compound	space group	functional	elastic tensor component C11 [GPa]
triclinic Hf6SrO13	P-1, No. 2	ML-DFT (r2SCAN)	290
monoclinic In2BaF8	C2/m, No. 12	ML-DFT (r2SCAN)	173